Estimated by a model fitted to DFT

Formula & Theory & Remark & Result \\
\hline
Bi$_2$O$_3$ (−101) (bismite type)/Cr (110) interface & estimated r²SCAN+rVV10 & this method failed a lab check: a work of adhesion's change between two substrates & ideal work of separation (W$_{sep}$) 2.1 J/m² \\
KTbS$_2$ (0001) (R-3m)/BeS (111)B (F-43m) stack & estimated r²SCAN+rVV10 & - & separation work 0.4 J/m² \\
C2/m Nb6C5(11-1) on P63/mmc Ru(0001) & estimated r²SCAN+rVV10 & - & separation work 4 J/m² \\
InSb (110) (F-43m)/CaTe (100) (Fm-3m) stack & estimated r²SCAN+rVV10 & - & separation work 0.4 J/m² \\
P-1 Te3SeO8(001) on F-43m CdS(110) & estimated r²SCAN+rVV10 & - & separation work 0.2 J/m² \\
VTc (100) (Pm-3m)/SrTl (100) (Pm-3m) stack & estimated r²SCAN+rVV10 & - & separation work 2.6 J/m² \\
W$_5$Si$_3$ (101) (W5Si3 type)/Pt (111) interface & estimated r²SCAN+rVV10 & this method has passed no lab check, and failed one on pairs that react & ideal work of separation (W$_{sep}$) 4.8 J/m² \\
YTaO$_4$ (010) (P2/c)/GdNbO$_4$ (010) (C2/c) stack & estimated r²SCAN+rVV10 & - & separation work 2.1 J/m² \\